README: all listed values are machine-learned estimates of what the stated method would give and should not be cited as calculations or measurements. Some random noise has been added.

In estimated r²SCAN, the bulk-to-interface segregation energy associated with Cu at an interstitial site at the boundary between Si(110) and a film of Ir (remark: an idealized interface) is -1.3 eV.
In estimated HSE06, the E_bind for neutral defects (positive means attraction) associated with a Ru-for-Sn substitution adjacent to a H-for-O substitution (RuSn–HO) in α-stannous oxide is 1.5 eV.
In estimated HSE06, the pairing energy (neutral pair from neutral constituents, positive = bound) associated with the Mg_Hf–Bi_O center in o-HfO2 (Pca21, No. 29) is about 4.2 eV.
Estimated HSE06 Eb (> 0 is attractive) for neutral defects for the cadmium-sulfur pair (Cd_Ge–S_Ge) in germanium: 2.4 eV.
For Te substituting for Si at the plane of contact between HfN and SiGe(110) (remark: an idealized interface), the segregation energy per dopant atom at the estimated r²SCAN level of theory is -2.8 eV.
